Neither calculated nor measured, every value below is a machine-learned model's estimate of what the named method would find. Some random noise has been added.

Question: For a vacancy whose nearest neighbours include one In and two Si in diamond-cubic Ge (Fd-3m), what is the total binding energy (neutral cluster relative to all its separate neutral parts, positive if bound) in ML-estimated DFT-HSE06? Answer: 1.48 eV.
ML-estimated DFT-HSE06 predicts the binding energy Eb (positive means attraction) for neutral defects for Ca_La–Va_La in hexagonal lanthanum(III) oxide (P-3m1, #164) to be -0.21 eV.
Evaluating the relaxed separation energy per unit area for a layer of Pt(001) on a substrate of IrO$_{2}$(100) with 3.5 atoms/nm² of nitrogen sandwiched between them (remark: this method has passed no lab check, and failed one on pairs that react) with ML-estimated r²SCAN+rVV10 gives 2.7 J/m2.
We report the ML-estimated DFT-HSE06 complex binding energy for neutral defects (energy released on pairing) for the (Vac(Si) + Ni(Ge)) complex in zincblende Si₀.₅Ge₀.₅ (F4̄3m, long-range-ordered alloy) as 1.2 eV.
This section concerns the interface between Sn(100) and Mo$_{2}$B(101) containing an amount of manganese equivalent to 0.58 ML (remark: this method has passed no lab check, and failed one on pairs that react), whose work of separation (relaxed separated slabs minus the joined interface, per unit area, with the impurity on its preferred side) in ML-estimated r²SCAN+rVV10 is 3.2 J/m2.
According to ML-estimated r²SCAN+rVV10, the impurity-modified work of separation for a layer of TiN(001) on a substrate of WSi$_{2}$(001) with 1/2 ML of nitrogen sandwiched between them (remark: this method has passed no lab check, and failed one on pairs that react) equals about 0.3 J/m2.
The interfacial segregation energy (energy at the preferred interface site, taking the semiconductor interior as zero) that ML-estimated DFT-r2SCAN assigns to the tellurium-on-Ge substitution at the junction of Ti and Ge(110) (remark: an idealized interface) is -2.53 eV.
Estimated relaxed separation work for an overlayer of Bi(0001) on NiSi$_{2}$(110) with an amount of hydrogen equivalent to 1.57 ML at the buried interface (remark: this method has passed no lab check, and failed one on pairs that react) (ML-estimated r²SCAN+rVV10): 0.5 J/m2.
